Estimated by a model fitted to DFT

ML-estimated HSE06 gives the Zn-Al pair (Zn(Si)–Al(Si)) in β-trisilicon tetranitride a pairing energy (energy released on pairing) for neutral defects of 0.38 eV.
ML-predicted HSE06 gives the Cl-Be pair (Cl(Se)–Be(Zn)) in zinc monoselenide a pairing energy (energy released on pairing) for (Be(Zn)–Cl(Se))• from Be(Zn)× + Cl(Se)• of 0.1 eV.
ML-HSE06 predicts that the Y-C pair (Y(Ge)–C(O)) in quartz-type germanium(IV) oxide has a pairing energy (energy released on pairing) for (C(O)–Y(Ge))× from C(O)• + Y(Ge)′ of 1.88 eV.
ML-estimated HSE06 gives the S-N pair (S(O)–N(O)) in hafnium zirconate (space group Pc, no. 7) (ordered alloy) a pairing energy (energy released on pairing) for (N(O)–S(O))• from N(O)′ + S(O)•• of 1.69 eV.